Li6NAg2(111) (Fm-3m) | ML-r2SCAN | work function 3.0 eV
Hf16SnSi7 (I422) | ML-r2SCAN | estimated bandgap 0.0 eV
(Te0.41Hf0.36Ti0.23)O2 glass | ML-r2SCAN with HSE06's shift (remark: a learned potential made the glass; this method failed a lab check) | estimated Tauc-plot optical bandgap 3.8 eV
NaLa3RuO6 (R-3c) | ML-r2SCAN | static relative permittivity 19
single-layer WSSe (Se side down) contacted by Ag (111) | ML-r2SCAN+rVV10 | unrelaxed work of separation W_sep 0.6 J/m^2
Ca(111) on Li3PO4(010) (lithiophosphate structure) | ML-r2SCAN+rVV10 with HSE06 band edges | n-type SBH 2.5 eV
PuTe3I (Pmna) | ML-r2SCAN+rVV10 (remark: without LO-TO splitting) | highest phonon wavenumber at q = 0 (without LO–TO splitting) 169 1/cm
Y2Al (P63/mmc), (0001) surface | ML-r2SCAN | work function 2.8 eV
Ru3C2Au (P63/mmc) | ML-r2SCAN | bulk modulus K 278 GPa
Mg2RuPt3(001) (P4mm) | ML-r2SCAN | surface energy per unit area 1.5 J/m^2
Al3YOSe (P21/m) | ML-r2SCAN | bare plasma frequency ωpl 2.8 eV
a-SiO2/(La,Sr)Ox/a-HfO2 (La:Sr = 50:50 in the interlayer) | ML-r2SCAN (remark: a learned potential made the glass; this method failed a lab check; the HfO2 is largely crystalline) | ΔVth -0.96 V
YAg3Te3 (R-3) | ML-r2SCAN+rVV10, quasi-harmonic to first order | mean linear thermal expansion coefficient at 300 K from r2SCAN 16 ×10⁻⁶ K⁻¹
PrIrO3 (Pnma) | ML-r2SCAN, quasi-harmonic to first order | mean linear thermal expansion coefficient at 300 K from r2SCAN 6 ×10⁻⁶ K⁻¹
ordered MgSe0.8S0.2 (Immm), hydrogen incorporated on the selenium sublattice | ML-r2SCAN with HSE06 band edges (remark: further charges may be stable) | (0/−) acceptor level above the valence band 2.0 eV
Nb3Fe8Co9Mo4(111) (I4/mcm) | ML-r2SCAN | work function 4.3 eV
Nb5S8 (C2/m), (10-1) surface | ML-r2SCAN | r²SCAN adsorption energy of H2O -0.8 eV
Mg5Mn4 (I4/mmm) | ML-r2SCAN | bare plasma frequency ωpl 3.4 eV
TlScO2(OH)2 (Pm) | ML-HSE06+D3 | formation energy -1.8 eV atom⁻¹
Ti4Fe2Ge3 (Amm2) | ML-r2SCAN | formation energy -0.5 eV atom⁻¹
single-layer BiOI contacted by TaN (100) | ML-r2SCAN+rVV10 | unrelaxed work of separation W_sep 0.9 J/m^2
MgAu2S2 (Pna21) | ML-HSE06 | high-frequency relative permittivity 6.2
Si2N2O (100) [Cmc21] with a Ti2AlN (0001) [P63/mmc] overlayer | ML-r2SCAN+rVV10 with HSE06 band edges (remark: this method failed a lab check) | n-type SBH 3.5 eV
Si25.9Al11.6O48.7N13.7 glass | ML-r2SCAN+rVV10 (remark: a learned potential made the glass) | Young modulus 120 GPa
MnInCrS4 (Imma), (001) surface | ML-r2SCAN+rVV10 | valence band maximum below the vacuum level 6.0 eV
Ba8Ag2AuSb (P2/m) | ML-r2SCAN | estimated bandgap 0.0 eV
LiLaBi2(001) (P4/nmm) | ML-r2SCAN | work function 3.8 eV
MgF2 (P42/mnm), S on F's site, in the growth that favours it most | ML-r2SCAN with HSE06 band edges (remark: further charges may be stable) | formation energy (EF = Eg/2) 3.3 eV
β-AlGaO3/β-Ga1.25Al0.75O3 interface, pseudomorphic on β-Al1.25In0.25Ga0.5O3(001) | an ML model of a dielectric-dependent hybrid+SOC (remark: this method failed a lab check) | ΔEc (β-Al0.75Ga1.25O3 relative to β-AlGaO3) -0.3 eV
BeGa2GeAs4 (I-42m) | ML-r2SCAN+rVV10 | lattice contribution to the thermal conductivity at 300 K (directional average, single isotope per element, r2SCAN + BTE) 39 W/mK
Sc3BC2 (Cmcm) | ML-r2SCAN, quasi-harmonic to first order | mean linear thermal expansion coefficient at 300 K from r2SCAN 7 ×10⁻⁶ K⁻¹
Si0.71875Ge0.28125/Si0.125Ge0.875 on Si0.5Ge0.5(001) | ML-HSE06+SOC (remark: this method failed a lab check) | ΔEc (Si0.125Ge0.875 relative to Si0.71875Ge0.28125) 0.4 eV